Estimated by a model fitted to DFT

estimated HSE06 run on α-Al2O3, Sn in place of one Al atom next to Ta in place of one Al atom finished: energy gain upon Sn_Al(+1) + Ta_Al(0) → Sn_Al–Ta_Al(+1) = 1.2 eV